Estimates for ideal, clean interfaces

crystal, theory, remark, work of separation [J/m²]
A15 Nb3Au(110) on top of cubic CuCl(110), ML-predicted r²SCAN+rVV10, this method failed a lab check: work of separation, 2.73
tetragonal Ni2B(101) on top of L10 NbIr(101), ML-predicted r²SCAN+rVV10, -, 4.54
P3121 Se(10-10) on P-3m1 AgScSe2(10-10), ML-predicted r²SCAN+rVV10, -, 0.3
C15 YNi2(100) on top of trigonal CaCd2P2(0001), ML-predicted r²SCAN+rVV10, this method failed a lab check: work of separation, 2.06
hexagonal WC(11-20) on top of trigonal GaAsO4(0001), ML-predicted r²SCAN+rVV10, this method failed a lab check: work of separation, 2.23
Fdd2 Au2O3(010) on I4/mmm RbAgO(110), ML-predicted r²SCAN+rVV10, -, 1.68
fcc Pb(110) on top of monoclinic As2Se3(010), ML-predicted r²SCAN+rVV10, this method failed a lab check: work of separation, 0.41
bcc W(110) on top of rhombohedral AlF3(10-11), ML-predicted r²SCAN+rVV10, this method failed a lab check: work of separation, 0.89
tetragonal InGaAs2(100) [zincblende (110)] on top of tetragonal HgI2(001), ML-predicted r²SCAN+rVV10, -, 0.21
Cu(001) on LaScO3(001) (orthorhombic perovskite structure), ML-predicted r²SCAN+rVV10, this method failed a lab check: a work of adhesion's change between two substrates, 1.25
P63/mmc Zr2InN(10-10) on Cmcm Ca3VN3(100), ML-predicted r²SCAN+rVV10, this method failed a lab check: work of separation, 0.85
rhombohedral La4Ti3O12(10-14) on top of cubic Cu3NbS4(100), ML-predicted r²SCAN+rVV10, -, 0.94
P63/mmc CuAlO2(10-10) on Pnma GeS(100), ML-predicted r²SCAN+rVV10, -, 0.41
orthorhombic NiSi(011) on top of CsCl-type SmRh(100), ML-predicted r²SCAN+rVV10, -, 4.14
fcc Th(100) on top of orthorhombic Nb5B6(010), ML-predicted r²SCAN+rVV10, -, 3.4
pyrochlore La2Zr2O7(110) on top of orthorhombic GeSe(001), ML-predicted r²SCAN+rVV10, -, 0.62